Surrogate-model predictions

{"compound": "rutile titanium(IV) oxide", "space_group": "P42/mnm", "system": "substitutional Se on the O site paired with substitutional C on the O site", "method": "ML-predicted HSE06", "remark": "shallow levels aren't counted", "transition level above valence band (0/-2) [eV]": 2.8}
{"compound": "rhombohedral LaAlO3", "space_group": "R-3c", "system": "K on Al's site next to interstitial Li", "method": "estimated HSE06", "remark": "shallow levels aren't counted", "transition level above valence band (+2/+1) [eV]": 0.38}